film of Sr(001) on wurtzite-type ZnO(11−20); ML-r2SCAN+rVV10 (remark: this method failed a lab check); ideal work of separation: 1.63 J/m²
film of Nb(110) on rock salt-type KBr(110); ML-r2SCAN+rVV10 (remark: this method failed a lab check); ideal work of separation: 0.54 J/m²
film of W(110) on BaO-terminated cubic perovskite-type BaZrO3(001); ML-r2SCAN+rVV10 (remark: this method failed a lab check); ideal work of separation: 1.01 J/m²
film of Ru(0001) on VSi-terminated A15-type V3Si(001); ML-r2SCAN+rVV10 (remark: this method failed a lab check); ideal work of separation: 5.15 J/m²
film of Hf(0001) on lithiophosphate-type Li3PO4(110); ML-r2SCAN+rVV10 (remark: this method failed a lab check); ideal work of separation: 0.85 J/m²
film of CuPd(110) on TaN-terminated TaN(0001) (ε-TaN type); ML-r2SCAN+rVV10 (remark: this method failed a lab check); ideal work of separation: 2.38 J/m²
film of Ta(110) on cubic perovskite-type SrMoO3(110); ML-r2SCAN+rVV10 (remark: this method failed a lab check); ideal work of separation: 3.19 J/m²
film of Na(110) on rutile-type SnO2(110); ML-r2SCAN+rVV10 (remark: this method failed a lab check); ideal work of separation: 1.82 J/m²
film of Cu(001) on Hf-terminated aluminium diboride-type HfB2(0001); ML-r2SCAN+rVV10 (remark: this method failed a lab check); ideal work of separation: 4.31 J/m²
film of NiAl(110) on monoclinic tungsten trioxide-type WO3(001); ML-r2SCAN+rVV10 (remark: this method failed a lab check); ideal work of separation: 0.94 J/m²
Al3Sc(111) on Sb2O3(100) (valentinite structure); ML-r2SCAN+rVV10 (remark: this method failed a lab check); ideal work of separation: 0.40 J/m²
film of Ba(110) on rhombohedral trifluoride-type AlF3(01−12); ML-r2SCAN+rVV10 (remark: this method failed a lab check); ideal work of separation: 1.14 J/m²
K(110) on AlPO4(10−12) (berlinite structure); ML-r2SCAN+rVV10 (remark: this method failed a lab check); ideal work of separation: 0.52 J/m²
film of TiN(001) on rock salt-type BaO(110); ML-r2SCAN+rVV10 (remark: this method failed a lab check); ideal work of separation: 1.14 J/m²
film of Ni(001) on VSi-terminated A15-type V3Si(001); ML-r2SCAN+rVV10 (remark: this method failed a lab check); ideal work of separation: 4.93 J/m²
film of Ir(111) on Al-terminated 211 MAX-type Ti2AlN(0001); ML-r2SCAN+rVV10 (remark: this method failed a lab check); ideal work of separation: 5.01 J/m²
film of Mo(110) on Ti-terminated 211 MAX-type Ti2GaC(0001); ML-r2SCAN+rVV10 (remark: this method failed a lab check); ideal work of separation: 5.18 J/m²
film of K(110) on CrB-type VB(111); ML-r2SCAN+rVV10 (remark: this method failed a lab check); ideal work of separation: 1.16 J/m²
film of Nb(110) on Ta-terminated TaN(0001) (ε-TaN type); ML-r2SCAN+rVV10 (remark: this method failed a lab check); ideal work of separation: 5.54 J/m²
film of TiAl(101) on SiO2(001) (α-cristobalite type); ML-r2SCAN+rVV10 (remark: this method failed a lab check); ideal work of separation: 2.34 J/m²
Cd(0001) on LiGaO2(100) (β-NaFeO2 structure); ML-r2SCAN+rVV10 (remark: this method failed a lab check); ideal work of separation: 1.18 J/m²
film of CuAu(101) on B-terminated rhombohedral MoB2-type MoB2(0001); ML-r2SCAN+rVV10 (remark: this method failed a lab check); ideal work of separation: 2.65 J/m²
film of Pb(001) on Ca-terminated orthorhombic perovskite-type CaSnO3(010); ML-r2SCAN+rVV10 (remark: this method failed a lab check); ideal work of separation: 0.49 J/m²
film of Au(111) on lithium niobate-type LiNbO3(11−20); ML-r2SCAN+rVV10 (remark: this method failed a lab check); ideal work of separation: 0.59 J/m²
film of NiAl(110) on B-type pentoxide-type Ta2O5(111); ML-r2SCAN+rVV10 (remark: this method failed a lab check); ideal work of separation: 0.91 J/m²
film of Au(111) on MnP-type PtSi(210); ML-r2SCAN+rVV10 (remark: this method failed a lab check); ideal work of separation: 2.25 J/m²
film of Sb(0001) on Co2Si-type Ni2Si(101); ML-r2SCAN+rVV10 (remark: this method failed a lab check); ideal work of separation: 1.44 J/m²
film of Cu(001) on A-type sesquioxide-type La2O3(0001); ML-r2SCAN+rVV10 (remark: this method failed a lab check); ideal work of separation: 1.03 J/m²
film of TiN(001) on MnP-type NiGe(111); ML-r2SCAN+rVV10 (remark: this method failed a lab check); ideal work of separation: 1.57 J/m²
RuAl(110) on Sc-ended ScB2(11−21) (aluminium diboride structure); ML-r2SCAN+rVV10 (remark: this method failed a lab check); ideal work of separation: 2.83 J/m²
W(110) on SiC(110) (zinc blende structure); ML-r2SCAN+rVV10 (remark: this method failed a lab check); ideal work of separation: 4.24 J/m²